# Estimates from a network trained on simulations for materials that may not exist (not first-principles results)

crystal & space group & case & functional & result \\
\hline
trigonal CuNa2N & P-3m1, no. 164 & - & ML-DFT-r2SCAN & valence-band hole effective mass 1.7 m_e \\
triclinic CsClBr6 & P-1, no. 2 & - & ML-r²SCAN+rVV10 & valence-band hole effective mass 2.5 m_e \\
rhombohedral Bi7Sn2Ga9C7O40 & R-3, no. 148 & - & ML-r²SCAN+rVV10 & valence-band hole effective mass 7 m_e \\
Ba12Ga3AlTe2O24 & Pm & - & ML-r²SCAN+rVV10 & valence-band hole effective mass 6 m_e \\
wurtz-stannite ZnAg2SiS4 & - & - & ML-r²SCAN+rVV10 & valence-band hole effective mass 1.1 m_e \\
monoclinic Mg5Y6Sr9Rb2P16 & C2, no. 5 & - & ML-DFT-r2SCAN & valence-band hole effective mass 0.8 m_e \\
triclinic Mg12Ni2Te12Pd & P-1, no. 2 & carriers: holes & ML-HSE06 with spin-orbit coupling where it matters, averaged at 300 K, over all directions & ⟨m_h*⟩ (HSE06) 0.9 m_e \\
rhombohedral TaYCa2O6 & R3, no. 146 & - & ML-DFT-r2SCAN & valence-band hole effective mass 5 m_e \\
trigonal Zn3BeO4 & P3m1, no. 156 & - & ML-DFT-r2SCAN & valence-band hole effective mass 2.0 m_e \\
monoclinic C6H6NO6PZn & P21/m, no. 11 & - & ML-r²SCAN+rVV10 & valence-band hole effective mass 5 m_e \\
N10H8Br2Fe & P21 & - & ML-r²SCAN+rVV10 & valence-band hole effective mass 15 m_e \\
ScZrF7 & P21 & - & ML-DFT-r2SCAN & valence-band hole effective mass 16 m_e \\
TiNb3O2Br7 & C2/c & - & ML-r²SCAN+U & valence-band hole effective mass 5 m_e \\
LiAlO2 & I41/amd & - & ML-DFT-r2SCAN & valence-band hole effective mass 1.8 m_e \\
hexagonal PrRbS2 & P63/mmc, no. 194 & - & ML-r²SCAN+rVV10 & valence-band hole effective mass 1.4 m_e \\
tetragonal Sc2Mn2S5 & I-4, no. 82 & - & ML-r²SCAN+rVV10 & valence-band hole effective mass 2.4 m_e \\